## RuGe26C27 (F-43m)
ML-r2SCAN results
atomic volume: 11.8 Å3/atom

## yttrium orthovanadate (100) with a sodium fluoride (100) overlayer
ML-r2SCAN+rVV10 results
d_min (film–substrate): 2.19 Å

## chromium monogermanide in contact with gallium nitride (0001)
ML-r2SCAN with HSE06 band edges results
remark: this method failed a lab check
hole barrier height: 2.29 eV

## SrBa2SbAs (Cmc21, orthorhombic)
ML-r2SCAN+rVV10 results
phonon contribution to the Helmholtz free energy (T = 1000 K): -554 meV atom⁻¹

## Sc2FeRu5Ge2 (P4/mbm)
ML-r2SCAN results
rms band velocity at the Fermi level: 2.77 ×10⁵ m/s

## Ir8BiGd7F48 (C222, orthorhombic)
ML-r2SCAN shifted to the HSE06 gap results
static electronic birefringence: 0.0257

## MoCs2IF5 (I4mm, tetragonal)
ML-r2SCAN+U+rVV10 results
effective hole mass along the crystallographic c axis: 11.1 m_e

## Hf4FeZnO10 (Amm2, orthorhombic)
ML-r2SCAN+U and HSE06 results
optical index n: 2.06

## LiCsN2H4S2O6 (P-1, triclinic)
ML-r2SCAN results
estimated volume deformation potential of the minimum direct band gap: -4.20 eV

## Y2Sr3N4 (Pnna, orthorhombic)
ML-r2SCAN results
specific isochoric heat capacity c_v at T = 298 K: 0.388 J/g·K

## Sn(100) on C-ended Ti3AlC(111) (antiperovskite structure)
ML-r2SCAN+rVV10 results
interfacial separation: 1.75 Å

## bismuthyl nitrate (BiO(NO3)) (P21/c, monoclinic), antisite bismuth on the nitrogen sublattice (BiN), optimal growth conditions for forming the defect
ML-r2SCAN with HSE06 band edges results
remark: further charges may be stable
defect formation energy of the +1 charge state for E_F at the valence band edge: 0.99 eV